Task: estimate the ML-r²SCAN result for NZP-type RbTi2(PO4)3.
Answer: mean electron mass 12 electron masses